- (20-21)-oriented In2Se5Zr4 surface [P63/mmc]: ML-r2SCAN+rVV10 surface energy 0.9 J/m^2
- (100)-oriented CRh3Zr surface [Pm-3m]: ML-r2SCAN+rVV10 surface energy 1.6 J/m^2
- (010)-oriented Ag8Bi7Br40Cs8Rh surface [P-1]: ML-r2SCAN surface energy 0.1 J/m^2
- (10-13)-oriented GaO2Tc surface [P63/mmc]: ML-r2SCAN surface energy 1.1 J/m^2
- (001)-oriented Rh6Ru6Zn surface [I4/m]: ML-r2SCAN surface energy 2.2 J/m^2
- ZnSiN2 [Pna21], (110) surface: ML-r2SCAN+rVV10 surface energy 2.6 J/m^2
- (20-21)-oriented P3ScZr2 surface [P-62m]: ML-r2SCAN surface energy 1.4 J/m^2
- (20-1)-oriented KLiO2 surface [C2/m]: ML-r2SCAN surface energy 0.3 J/m^2